{"formula": "non-crystalline SiPON (32.9 at.% Si, 5.3 at.% P, 27.2 at.% O and 34.6 at.% N)", "xc": "ML-DFT (r2SCAN)", "remark": "a learned potential made the glass", "ε(0)": 6.52}
{"formula": "monoclinic BeZnCd2S4", "sg": "Pc", "xc": "ML-DFT (r2SCAN)", "heat of formation [eV per atom]": -0.93}
{"formula": "tetragonal CuBiSP", "sg": "P4/nmm", "case": "interstitial Cu diffusion, ion charge: 1, path: the easiest", "xc": "ML-r2SCAN on a learned potential's paths", "diffusion barrier [eV]": 0.25}
{"formula": "amorphous Si26As14Se50Te10", "xc": "ML-DFT (r2SCAN)", "remark": "a learned potential made the glass", "ε(0)": 7.48}
{"formula": "non-crystalline Se-Ga-As (24 at.% Ga and 4 at.% As, balance Se)", "xc": "ML-r2SCAN+rVV10", "remark": "a learned potential made the glass", "Young's modulus E [GPa]": 21.6}
{"formula": "Rb3La2NdSe6", "sg": "C2/m", "xc": "ML-r2SCAN+rVV10", "hole effective mass [m_e]": 1.11}
{"formula": "Li4CaAs2", "sg": "R-3m", "case": "Li migration by the vacancy mechanism, charge: 3, path: the easiest", "xc": "ML-r2SCAN on a learned potential's paths", "diffusion barrier [eV]": 0.50}
{"formula": "Se2CoPt", "sg": "P4/mmm", "xc": "ML-DFT (r2SCAN)", "estimated E_gap [eV]": 0.00}
{"formula": "orthorhombic Sr7Zn6Cu4P6Pt14", "sg": "Pmm2", "xc": "ML-DFT (r2SCAN)", "G [GPa]": 43.0}
{"formula": "monoclinic Zn2Ge2AsP3", "sg": "C2", "case": "Al-for-Zn substitution (Al_Zn)", "xc": "ML-hybrid DFT (HSE06)", "remark": "further charges may be stable", "(0/-) level relative to the valence band maximum [eV]": 1.81}
{"formula": "TiNbF6", "sg": "Fm-3m", "xc": "ML-hybrid DFT (HSE06)", "electronic dielectric constant": 2.82}
{"formula": "monoclinic Ba2SiO4 (barium orthosilicate)", "sg": "P2_1/m", "xc": "ML-DFT (r2SCAN)", "me* [m_e]": 0.49}
{"formula": "BeCo3(CO3)4", "sg": "R3", "xc": "ML-r2SCAN+U", "hole effective mass [m_e]": 8.8}
{"formula": "Ir(100)/TcP3(100) contact", "xc": "ML-r2SCAN+rVV10 with HSE06 band edges", "remark": "this method failed a lab check", "Schottky barrier height for electrons [eV]": 0.27}
{"formula": "rhombohedral Eu2TeI2", "sg": "R-3m", "case": "T/K = 300", "xc": "ML-r2SCAN+rVV10", "isotopically pure lattice thermal conductivity [W/(m·K)]": 1.87}
{"formula": "Hf2ZrO6", "sg": "C2/m", "xc": "ML-hybrid DFT (HSE06)", "estimated E_gap [eV]": 5.65}
{"formula": "non-crystalline Te-Sb-Se (25 at.% Sb and 20 at.% Se, balance Te)", "xc": "ML-r2SCAN+D3", "remark": "a learned potential made the glass", "ΔEf [eV per atom]": -0.01}
{"formula": "cubic Ru3Fe7Mn6", "sg": "Im-3m", "xc": "ML-DFT-PBEsol", "electron-phonon resistivity at 300 K [micro-ohm cm]": 49}
{"formula": "cubic MgSc2Se4 (magnesium scandium selenide)", "sg": "Fd-3m", "case": "As-for-Se substitution (As_Se)", "xc": "ML-r2SCAN with HSE06 band edges", "remark": "further charges may be stable", "(0/-) level relative to the valence band maximum [eV]": 0.81}
{"formula": "hexagonal AlMgY", "sg": "P-62m", "xc": "ML-DFT (r2SCAN)", "bulk modulus K [GPa]": 61}
{"formula": "monoclinic InMg2PN4", "sg": "Pc", "xc": "ML-DFT (r2SCAN)", "r2SCAN high-frequency relative permittivity": 4.58}
{"formula": "orthorhombic Zr3MgTi2", "sg": "Cmcm", "xc": "ML-DFT (r2SCAN)", "ωp [eV]": 2.19}
{"formula": "non-crystalline silicon titanium boron germanium oxide (Si0.58Ti0.23B0.11Ge0.08O1.945)", "xc": "ML-r2SCAN+rVV10", "remark": "a learned potential made the glass", "energy of formation [eV per atom]": -2.88}
{"formula": "P63/m LaBr3(10-10) on P21/c La2SiO5(10-1)", "xc": "ML-r2SCAN+rVV10", "remark": "this method failed a lab check", "work of interfacial separation [J m-2]": 0.48}